Machine-learning estimates, not calculations

fluorite-type CaF$_{2}$, sulfur interstitial migration, -2 charge state
functional: ML-predicted DFT-HSE06
migration barrier: 1.06 eV

Si, vacancy-mediated silver diffusion on the silicon sublattice, -2 charge state
functional: estimated DFT-HSE06
migration barrier: 1.94 eV